# Neural-network predictions

Pd5Mg3 (space group #65) | ML-r2SCAN | r2SCAN plasma frequency: 5.2 eV
LaPd3 contact on Ga2AsSb(001) | ML-r2SCAN | interfacial energy γ: -0.1 J m-2
Cs6Rb9Ho15Hf5S40 (space group I41/acd) | ML-r2SCAN+rVV10 | mh*: 1.7 m₀
β-Al0.5In0.25Ga1.25O3/β-Al0.75Ga1.25O3 on β-Al1.5Ga0.5O3(010) | an ML model of a dielectric-dependent hybrid with spin–orbit coupling (remark: this method failed a lab check) | valence band offset (β-Al0.5In0.25Ga1.25O3 relative to β-Al0.75Ga1.25O3): 0.2 eV
CaSiO3 (space group #14), Ca diffusing interstitially, ion charge: 2, path: the easiest | ML-HSE06 on a learned potential's paths | activation barrier for hopping: 1.1 eV
MgCaSi (space group #11) | ML-r2SCAN | conduction-band effective mass: 0.3 m₀
Ca3BaN2F2 (space group #4) | ML-r2SCAN | conduction-band effective mass: 0.6 m₀
MoRbO3F (space group #11) | ML-r2SCAN | electronic contribution to the dielectric constant from r2SCAN: 2.9
Mg5Mn6B8Rh3 (space group #6) | ML-r2SCAN | bulk modulus K: 128 GPa
Al0.0625Ga0.9375As0.0625Sb0.9375/In0.1875Al0.8125Sb on GaSb(001) | ML-HSE06 with spin–orbit coupling (remark: this method failed a lab check) | valence band offset (Al0.0625Ga0.9375As0.0625Sb0.9375 relative to In0.1875Al0.8125Sb): 0.2 eV
largely disordered Ta3Pb on amorphous Al2O3 with 4.5 O/nm² between them | ML-r2SCAN (remark: a learned potential made the glass) | unrelaxed work of separation: 2.1 J m-2
Pu4La4Br5 (space group #12) | ML-r2SCAN | bulk modulus K: 34 GPa